Machine-learning estimates, not calculations

Compound; System; Method; Stabilization energy of the pair in Sc_Hf(-1) + Ta_Hf(0) → Sc_Hf–Ta_Hf(-1) [eV]
polar orthorhombic HfO2; Ta on the Hf sublattice next to substitutional Sc on the Hf site; surrogate HSE06; 0.08